A fitted model's guesses for materials that may not exist (not simulated directly).

Rb₂Li₂H₃BrO₃ in Pba2 / ML-r2SCAN / vibrational free energy at 100 K 114.7 meV/atom
Pt₇Si₂ in P2₁/m / ML-r2SCAN / E-modulus 136 GPa
HgB2Se2S2 in C2 / ML-r2SCAN shifted to the HSE06 gap / Abbe coefficient 9.9
La₂In₃Ta in P6₃/mmc / ML-r2SCAN / S-wave velocity VS 2.21 km s⁻¹